Surrogate-model predictions

compound  theory  remark  work of separation W$_{sep}$ [J/m2]
NdB$_6$(111) covered by NiB(010)  surrogate r²SCAN+rVV10  -  2.13
AlF$_3$(10$\bar{1}$1) covered by TiSi$_2$(010) [Fddd]  surrogate r²SCAN+rVV10  this method failed a lab check: work of separation  0.87
TaB$_2$(0001) covered by Nb$_6$C$_5$(11$\bar{1}$)  surrogate r²SCAN+rVV10  -  4.11
C2/m Nb6C5(11-1) on P-31m SrSb2O6(11-20)  surrogate r²SCAN+rVV10  this method failed a lab check: work of separation  3.72